Estimates, from a fitted model

The ML-estimated rigidity of PdCaSb is roughly 27 GPa.
# ML-estimated modulus of rigidity of Zr0.97Ce0.03C0.94: 155 GPa
Recall: the ML-estimated shear modulus of Ga₄Mn₂Y₆Sr₂O₂₁ is 90 GPa.
The ML-estimated polycrystalline shear modulus of Ti₂CS₀.₉₂Se₀.₀₈ is on the order of 121 GPa.